Rough figures, taken from calculations and perturbed at random.

The approximate r²SCAN upper bound on the migration barrier (within the (0 0 1) plane) for vacancy-mediated Ni diffusion on the Ti sublattice in C54 titanium disilicide is about 4.32 eV.
Estimated binding energy (positive if they attract) (between neutral defects) for the complex formed by Zn substituting for Al and C substituting for Al in α-aluminium oxide (R-3c) (approximate HSE06): about 4.66 eV.
In the case of B in a void on the film side of the a-Ti0.50Ge0.50/Ge interface (sample 2, site 1, coordinated by 3 Ti and 5 Ge), the segregation energy from the bulk from approximate r²SCAN (VASP, relaxed, k points: 4) is about 0.4 eV.
With the approximate r²SCAN functional, the transition level above valence band (-1/-2) for the C self-interstitial in 4H-carborundum works out to about 2.6 eV.
The approximate HSE06 migration barrier (along [0 0 1]) for interstitial Mn (Mn_i) diffusion in zircon-type ZrSiO4 (charge state +3, unpaired electrons: 4) is 1.36 eV.
Going by approximate r²SCAN, the segregation energy at the deepest site for Ni with Be in solid solution (500 K) should be -0.57 eV.
When Sn substituting for Si in plane 5 (site 1, 4 Si neighbors) at the a-Mo0.33Si0.67/Si interface, sample 3 is treated with approximate r²SCAN (VASP, relaxed, force limit: 0.01, spin orbit: False), the segregation energy from the bulk is about 0.02 eV.
For the hole barrier from the lower sheet into the upper for the HfS2/MoO3 vdW heterojunction (remark: unreliable, as it has next to no gap; this method failed a lab check: barrier for holes), the approximate r²SCAN+rVV10 with HSE06 band edges value is about -2.85 eV.
With the approximate r²SCAN+rVV10 with HSE06 band edges functional, the valence offset (film less substrate) for the BaSiO3(001) [P212121]/BAs(110) [F-43m] heterojunction works out to about -3.7 eV.
System: vacancy-mediated La diffusion on the Zr sublattice in monoclinic zirconium oxide (charge state -5); functional: approximate r²SCAN; upper bound on the migration barrier (within the (1 0 0) plane): about 3.7 eV.
For a system consisting of the complex formed by the F interstitial and the F interstitial in diamond-cubic germanium (Fd-3m), the approximate r²SCAN transition level above valence band (0/-2) is 0.26 eV.
The migration barrier (in all three dimensions) obtained with approximate r²SCAN for interstitial Cl (Cl_i) diffusion in zinc-blende boron nitride (charge state +1) is 2.68 eV.
The approximate r²SCAN+rVV10 with HSE06 band edges prediction for the hole barrier from the lower sheet into the upper of Mo0.25W0.75Se2 on MoS2 (remark: this method failed a lab check: barrier for holes) is about -0.77 eV.
